Estimates, from a fitted model

ML-estimated elastic stiffness c_11 [GPa]
Nb0.7F0.3, 271
NCo2Mn2C, 271
Er2Ni1.335Pd0.445In, 136
Mn0.2Fe0.8, 197
CaLi2Pd3, 112
Al3O, 169
Ti1.08Ni0.92, 206
Al0.96O0.04, 114
NbCo, 317
Sr3N2, 99
MgAl2F8, 182
CdClF, 102
Mn2.43Fe0.47Ca0.12Al1.98Si3O6S6, 132
Pd0.64Au0.36 (space group R-3m), 249
Ba2NbCrPtS8, 76
Co5GeB2, 302
NbLi, 102
Y0.8Zr0.2 (space group P63/mmc), 81
Fe0.58Mn0.42, 162
Zn2C, 292
Rb2Mn2(WO4)3, 97
CeCo4Sb12, 182
Cd3Sc2(SiO4)3, 248
Na3AuO3, 84
HgH, 41.2
NaBaF3, 101
Cs0.92Rb0.08NiCl3, 35.3
Mn0.12Fe0.88 (space group Fm-3m), 196
K2Pt0.75Pd0.25Br6, 21.2
Co2Ga, 254
Al6BSb3As4, 116
Ca6LuMoPO12, 170